Estimates for ideal, clean interfaces

Calculations on a cubic TbHg (110)/hexagonal PtSn (10-11) junction with ML-estimated r2SCAN+rVV10 yield a work per unit area to separate the interface into two free surfaces of 2.77 J/m^2.
With ML-estimated r2SCAN+rVV10, we obtain for Pt(111) on B-ended HfB2(0001) (aluminium diboride structure) (remark: this method has passed no lab check, and failed one on pairs that react) a reversible work per unit area to separate the interface into two free surfaces of 4.52 J/m^2.
With ML-estimated r2SCAN+rVV10, we obtain for a rhombohedral Ni3Se2 (10-11)/defect chalcopyrite ZnIn2Se4 (001) junction (remark: this method failed a lab check: work of separation) a work per unit area to separate the interface into two free surfaces of 0.92 J/m^2.
Calculations on a cubic TaC (100)/tetragonal MnO2 (101) junction with ML-estimated r2SCAN+rVV10 (remark: this method failed a lab check: work of separation) yield a work per unit area to separate the interface into two free surfaces of 2.28 J/m^2.
Calculations on I4/mmm La2BiO2(101) on Pnma Ni2Ge(001) with ML-estimated r2SCAN+rVV10 yield a work per unit area to separate the interface into two free surfaces of 1.96 J/m^2.
With ML-estimated r2SCAN+rVV10, we obtain for Fm-3m PaAs(100) on Fm-3m MgO(100) (remark: this method failed a lab check: work of separation) a work per unit area to separate the interface into two free surfaces of 0.84 J/m^2.
Calculations on P63/mmc V2AlC(0001) on Pnma PdSi(101) with ML-estimated r2SCAN+rVV10 yield a work per unit area to separate the interface into two free surfaces of 4.05 J/m^2.
Calculations on F-43m NiMnSb(111) on P63/mmc Mg(0001) with ML-estimated r2SCAN+rVV10 yield a work per unit area to separate the interface into two free surfaces of 1.99 J/m^2.
Calculations on a cubic CoSi2 (111)/orthorhombic Ca2Si (001) junction with ML-estimated r2SCAN+rVV10 (remark: this method failed a lab check: work of separation) yield a work per unit area to separate the interface into two free surfaces of 1.82 J/m^2.
Calculations on the Sr-ended SrVO3 (001)–Ni (111) interface with ML-estimated r2SCAN+rVV10 (remark: this method has passed no lab check, and failed one on pairs that react) yield a reversible work per unit area to separate the interface into two free surfaces of 1.31 J/m^2.
Calculations on a tetragonal Pt2Si (112)/B2 TbZn (110) junction with ML-estimated r2SCAN+rVV10 yield a work per unit area to separate the interface into two free surfaces of 3.25 J/m^2.
Calculations on a tetragonal Nb3B2 (111)/rhombohedral Bi (0001) junction with ML-estimated r2SCAN+rVV10 yield a work per unit area to separate the interface into two free surfaces of 2.02 J/m^2.
With ML-estimated r2SCAN+rVV10, we obtain for RuAl(110) on MoSi2(001) (molybdenum disilicide structure) (remark: this method has passed no lab check, and failed one on pairs that react) a reversible work per unit area to separate the interface into two free surfaces of 4.2 J/m^2.
Calculations on a body-centered cubic Li (110)/hexagonal ScTe (10-13) junction with ML-estimated r2SCAN+rVV10 yield a work per unit area to separate the interface into two free surfaces of 1.07 J/m^2.
Calculations on a rhombohedral Ni3S2 (01-12)/tetragonal Zr3Te (110) junction with ML-estimated r2SCAN+rVV10 yield a work per unit area to separate the interface into two free surfaces of 4.42 J/m^2.
Calculations on the Mo2N (001)–Rh (111) interface with ML-estimated r2SCAN+rVV10 (remark: this method has passed no lab check, and failed one on pairs that react) yield a reversible work per unit area to separate the interface into two free surfaces of 4.15 J/m^2.
With ML-estimated r2SCAN+rVV10, we obtain for a rhombohedral CuInO2 (01-12)/orthorhombic AlGaN2 (010) [wurtzite (10-10)] junction a work per unit area to separate the interface into two free surfaces of 1.44 J/m^2.
Calculations on a rhombohedral Ni3S2 (10-11)/tetragonal MgF2 (110) junction with ML-estimated r2SCAN+rVV10 (remark: this method failed a lab check: work of separation) yield a work per unit area to separate the interface into two free surfaces of 0.34 J/m^2.
With ML-estimated r2SCAN+rVV10, we obtain for Pm-3m HoHg(100) on P42/n Zr3Ge(100) a work per unit area to separate the interface into two free surfaces of 2.93 J/m^2.
With ML-estimated r2SCAN+rVV10, we obtain for a tetragonal TiGa3 (101)/rhombohedral Sb2TeSe2 (0001) junction (remark: this method failed a lab check: work of separation) a work per unit area to separate the interface into two free surfaces of 0.86 J/m^2.
With ML-estimated r2SCAN+rVV10, we obtain for a tetragonal Cu2ZnSiTe4 (001)/cubic GeTe (100) junction a work per unit area to separate the interface into two free surfaces of 0.59 J/m^2.
With ML-estimated r2SCAN+rVV10, we obtain for P63/mmc Co(10-10) on R-3m Sb2Te2Se(0001) (remark: this method failed a lab check: work of separation) a work per unit area to separate the interface into two free surfaces of 1.32 J/m^2.
Calculations on a TaN (10-10) (P-6m2)/monoclinic CuAl (11-2) junction with ML-estimated r2SCAN+rVV10 yield a work per unit area to separate the interface into two free surfaces of 2.08 J/m^2.
Calculations on the Si-ended RuSi (111)–Al3Sc (111) interface with ML-estimated r2SCAN+rVV10 (remark: this method has passed no lab check, and failed one on pairs that react) yield a reversible work per unit area to separate the interface into two free surfaces of 2.57 J/m^2.